ML-HSE06 hybrid DFT gives CdTiHf2O7 (Cmcm) an estimated band gap of 4.50 eV.
ML-GW (G₀W₀@HSE06) gives RbCoBiF6 (P31c) an estimated band gap of 6.06 eV.
ML-HSE06 hybrid DFT gives Cs2KTa3S3Br12 (Pnnm) an estimated band gap of 2.86 eV.
ML-HSE06 hybrid DFT gives SrV(AsO4)2 (C2/m) an estimated band gap of 3.14 eV.
ML-HSE06 hybrid DFT predicts that MnPd3S8 (C2/m) has an estimated band gap of 0.20 eV.
ML-G0W0 with spin-orbit coupling gives ordered PrInSi0.5Ge1.5Se6 (P21/c) (remark: 4f levels left out) an estimated band gap of 2.18 eV.
ML-HSE06 hybrid DFT gives AgSrVF6 (P-31c) an estimated band gap of 3.45 eV.
ML-DD-RSH-CAM with spin-orbit coupling gives Zn4Cr2O7 (P-1) an estimated band gap of 4.65 eV.